Surrogate-model predictions

We ran estimated r2SCAN+rVV10 on F-43m ScPdSb(100)/Fm-3m LiF(100) and found that its work of separation per unit area is 0.4 J/m^2. We ran estimated r2SCAN+rVV10 on Fm-3m Co2FeAl(111)/P4_2/mnm Ti2N(111) and found that its work of separation per unit area is 4.33 J/m^2. When Pm-3m HoTl(100)/F-43m ZnS(110) is calculated with estimated r2SCAN+rVV10 (remark: this method failed a lab check: work of separation), the work of separation per unit area is 1.88 J/m^2. We ran estimated r2SCAN+rVV10 on I4_1/amd Sn(100)/I-42d CuBSe2(110) (remark: this method failed a lab check: work of separation) and found that its work of separation per unit area is 0.48 J/m^2. We ran estimated r2SCAN+rVV10 on I-4 ZnAl2Se4(100) on I-4 ZnGa2Se4(001) and found that its work of separation per unit area is 0.74 J/m^2. We ran estimated r2SCAN+rVV10 on Pm-3m HfIr3(111)/Fd-3m LaRu2(111) and found that its work of separation per unit area is 3.98 J/m^2. We ran estimated r2SCAN+rVV10 on Pnma Cr3C(011)/Fd-3m HfMo2(100) and found that its work of separation per unit area is 5.15 J/m^2. We ran estimated r2SCAN+rVV10 on P6/mmm CoSn(10-10)/Fm-3m ZrN(100) and found that its work of separation per unit area is 2.39 J/m^2. We ran estimated r2SCAN+rVV10 on Pnma Fe3C(010)/Cmcm NbB(001) and found that its work of separation per unit area is 5.24 J/m^2. When Pnnm In4Te3(010)/F-43m BN(110) is calculated with estimated r2SCAN+rVV10, the work of separation per unit area is 0.3 J/m^2. When F-43m AlP(110) on Pmc21 ScAlN2(110) [wurtzite (10-10)] is calculated with estimated r2SCAN+rVV10, the work of separation per unit area is 1.43 J/m^2. When Pnma SrZnO2(001)/Pnma SrY2O4(100) is calculated with estimated r2SCAN+rVV10, the work of separation per unit area is 1 J/m^2. When P4_2/mnm MgH2(101)/I4_1/amd TaBO4(110) is calculated with estimated r2SCAN+rVV10, the work of separation per unit area is 2.11 J/m^2. When Pm-3m NiAl(110)/Fm-3m Co2FeGa(100) is calculated with estimated r2SCAN+rVV10, the work of separation per unit area is 3.55 J/m^2. We ran estimated r2SCAN+rVV10 on 6H SiC(10-10)/I4/mmm PbF4(001) and found that its work of separation per unit area is 3.51 J/m^2. When Pm-3m CuAu3(100) on Cmcm NiB(111) is calculated with estimated r2SCAN+rVV10, the work of separation per unit area is 2.9 J/m^2. When Im-3m Cr(100)/I-42d CuAlTe2(110) is calculated with estimated r2SCAN+rVV10 (remark: this method failed a lab check: work of separation), the work of separation per unit area is 1.63 J/m^2. We ran estimated r2SCAN+rVV10 on P6_3/mmc Os(0001)/R-3 CaSnO3(10-14) (remark: this method failed a lab check: work of separation) and found that its work of separation per unit area is 1.7 J/m^2. When P-3m1 NiTe2(0001)/F-43m SiGe(110) is calculated with estimated r2SCAN+rVV10 (remark: this method failed a lab check: work of separation), the work of separation per unit area is 0.96 J/m^2. We ran estimated r2SCAN+rVV10 on Ag(111) on SnO2(101) (rutile structure) (remark: this method failed a lab check: a work of adhesion's change between two substrates) and found that its interface separation energy is 1.29 J/m^2. We ran estimated r2SCAN+rVV10 on R-3c Ni3C(01-12)/Fm-3m NiSi2(111) and found that its work of separation per unit area is 4.18 J/m^2. We ran estimated r2SCAN+rVV10 on P4/mmm TiAl(001)/Fm-3m ErSb(100) and found that its work of separation per unit area is 2.59 J/m^2. We ran estimated r2SCAN+rVV10 on Cmcm AgCuS(110)/P4mm BaTiO3(100) and found that its work of separation per unit area is 0.87 J/m^2. When Fd-3m HfMo2(100) on Fd-3m Bi2Ru2O7(111) is calculated with estimated r2SCAN+rVV10, the work of separation per unit area is 4.66 J/m^2. When Fm-3m YH2(110)/Pnma GeS(001) is calculated with estimated r2SCAN+rVV10 (remark: this method failed a lab check: work of separation), the work of separation per unit area is 1.59 J/m^2. We ran estimated r2SCAN+rVV10 on Fm-3m LaS(100)/I4/m Nb4N5(100) and found that its work of separation per unit area is 1.92 J/m^2. We ran estimated r2SCAN+rVV10 on P6/mmm YCu5(0001)/P-62m CaAgAs(10-10) (remark: this method failed a lab check: work of separation) and found that its work of separation per unit area is 2.39 J/m^2. When R-3m Sb(0001)/Im-3m Mo(111) is calculated with estimated r2SCAN+rVV10, the work of separation per unit area is 2.81 J/m^2. When Pm-3m NdZn(110)/Cmc2_1 Si2N2O(110) is calculated with estimated r2SCAN+rVV10 (remark: this method failed a lab check: work of separation), the work of separation per unit area is 2.25 J/m^2. When P4/mbm V3B2(100)/Cmcm TiSi2(001) is calculated with estimated r2SCAN+rVV10, the work of separation per unit area is 4.46 J/m^2. When P6_3/mmc Ti2GaN(10-10)/I4/mcm V5Si3(110) is calculated with estimated r2SCAN+rVV10, the work of separation per unit area is 2.54 J/m^2. We ran estimated r2SCAN+rVV10 on P6_3/mcm Nb5N6(0001)/F-43m BN(111)B (remark: this method failed a lab check: work of separation) and found that its work of separation per unit area is 3.81 J/m^2.